A fitted model's guesses for real and hypothetical materials (not first-principles results).

1. Al7Ba3Fe6Pd3Zn3Zr9 (Amm2): ML-r2SCAN meta-GGA Drude plasma frequency 1.81 eV
2. a-(Al2O3)0.435(Y2O3)0.417(SiO2)0.148: ML-r2SCAN meta-GGA (remark: a learned potential made the glass) energy of formation (E_form) -3.42 eV/atom
3. LaAuOSe (P4bm), (100) surface: ML-r2SCAN meta-GGA γ_surf 0.64 J/m²
4. La6CoIrAl2 (I4/mmm): ML-r2SCAN meta-GGA Drude plasma frequency 3.00 eV
5. a-W58Zn33H9 (at.%, 2.384 g/cm3): ML-r²SCAN+rVV10 (remark: a learned potential made the glass) formation energy relative to the pure elements 0.48 eV/atom
6. MnO8Se2 (C2/m): ML-r²SCAN+rVV10 formation energy from the elements -0.83 eV/atom
7. BaI6Rb4 (R-3c): ML-r2SCAN meta-GGA bulk elastic modulus 10.4 GPa
8. AuIn5Te4 (C2/m): ML-r²SCAN+rVV10 formation energy from the elements -0.31 eV/atom
9. CuF8Ta (P2/c): ML-GW (G0W0 from r²SCAN) predicted band gap 4.43 eV
10. CuLiO8Sc4 (Cmmm): ML-r2SCAN meta-GGA static dielectric constant κ 20.5
11. a-Ni60Mo16N24 (at.%): ML-r2SCAN meta-GGA (remark: a learned potential made the glass) formation energy relative to the pure elements 0.06 eV/atom
12. Ta2B(211)/InGaO3(10-12) contact: ML-r²SCAN+rVV10 with HSE06 band edges (remark: this method failed a lab check) electron injection barrier -0.24 eV
13. double perovskite Ba2CaO6Te, K at the Ba position, in the growth limit that most favours this defect: ML-r²SCAN with HSE06 band edges (remark: further charges may be stable) defect formation energy at mid-gap -0.83 eV
14. P-4m2 AlInP2(100) [zincblende (110)] on Pa-3 SrN2O6(111): ML-r²SCAN+rVV10 with HSE06 band edges hole barrier from the film into the substrate 4.34 eV
15. La2Rb2S6U (C2/m), S on the U site: ML-DD-RSH-CAM (remark: further charges may be stable) E(0/+) - E_VBM 1.35 eV
16. MgPb3Ru4(111) surface (P4/mmm): ML-r2SCAN meta-GGA γ_surf 1.09 J/m²
17. InRbS3Sb(101) surface (P-1): ML-r²SCAN+rVV10 γ_surf 0.30 J/m²
18. BBiCrPTe6 (R-3): ML-r²SCAN+rVV10 (remark: without LO-TO splitting) highest Γ-point phonon frequency 708 cm^-1
19. ZrS2(0001)/SrTiN2(001) heterojunction: ML-r²SCAN+rVV10 with HSE06 band edges hole barrier from the film into the substrate -1.00 eV
20. BiN (bismuth nitride) (P63mc), B at the Bi position: ML-HSE06 hybrid DFT (remark: further charges may be stable) E(0/+) - E_VBM 0.36 eV
21. Mg2Hf3O8 (C2/m): ML-r2SCAN meta-GGA isotropic average of the lattice thermal conductivity tensor at 300 K without isotopic disorder (phonon Boltzmann equation, r2SCAN meta-GGA) 7.4 W/mK
22. NaTaxSb1−xO3 (x = 0.25)/CaHfxGe1−xO3 (x = 0.75) heterojunction, pseudomorphic on SrSnO3(001): an ML model of a dielectric-dependent hybrid with spin–orbit coupling (remark: this method failed a lab check) electron barrier from the first layer into the second layer 2.95 eV
23. As6Hg3Mg2O41V8 (P21/c): an ML model of a calculation of effective masses (r²SCAN on HSE06's structure, without spin-orbit coupling) direction-averaged hole mass 10.7 mₑ
24. KPtSnO4 (Imma), (101) surface: ML-r2SCAN meta-GGA IP 3.28 eV
25. Hf6RuTm (P4/mmm): ML-r2SCAN meta-GGA bulk elastic modulus 105 GPa
26. amorphous Ga7As20Se14Te59: ML-r²SCAN+D3 (remark: a learned potential made the glass) energy of formation (E_form) 0.02 eV/atom
27. a-Ga11As49Te40 (at.%): ML-HSE06 hybrid DFT (remark: a learned potential made the glass) predicted electronic band gap ignoring tail states 1.44 eV
28. Mg3Zn2O5 (I4/mmm): ML-r2SCAN meta-GGA bulk elastic modulus 176 GPa
29. Ni2PdY (R-3m), Ni–Pd exchange defect, charge: 0: ML-r2SCAN meta-GGA E_f (close antisite pair) 0.17 eV
30. Ba3Hg8Sn3 (C2/m): ML-r2SCAN meta-GGA formation energy from the elements -0.45 eV/atom
31. Ba8Sr7MnSn16O48 (I4/mmm), (110) surface: ML-r2SCAN meta-GGA γ_surf 1.28 J/m²
32. Ga9N3P4Te3 (Cc), interstitial P: ML-HSE06 hybrid DFT (remark: further charges may be stable) E(0/+) - E_VBM 0.46 eV